Estimated by a model fitted to DFT

According to surrogate HSE, a B–vacancy defect pair (B_Si–V_Si) in low quartz (SiO₂) (remark: shallow levels aren't counted) has an E(+/0) - E_VBM of 0.7 eV. According to ML-HSE, a Ge–Pt defect pair (Ge_C–Pt_C) in C [No. 227] has an E_b for neutral defects (positive means attraction) of -0.22 eV. According to surrogate HSE, a N–Na defect pair (N_Si–Naᵢ) in c-Si (remark: shallow levels aren't counted) has an E(+/0) - E_VBM of 0.07 eV. According to ML-HSE, a Sb–Sc defect pair (Sb_C–Sc_Si) in 4H-SiC [No. 186] has an E_b for Sb_C⁺ + Sc_Si⁻ -> (Sb_C–Sc_Si)⁰ (positive means attraction) of 0.64 eV.